Formula	Symmetry	Case	Method	Remark	Result
rhombohedral Zr3Fe8Si	#160	V(Fe) (q = 0) defect, Fe-rich limit	ML-r2SCAN meta-GGA	-	formation enthalpy 2.04 eV
rhombohedral Gd3ErTh4U2O20	#166	-	ML-r2SCAN meta-GGA	-	shear modulus 84 GPa
monolayer PtSe2 on a CuZn (110) electrode	-	-	ML-r2SCAN+rVV10 with HSE06 band edges	this method failed a lab check	Schottky barrier Φn 0.89 eV
monolayer HfSe2 on CoSi2(110)	-	-	ML-r2SCAN+rVV10 with HSE06 band edges	this method failed a lab check	Schottky barrier Φn 0.30 eV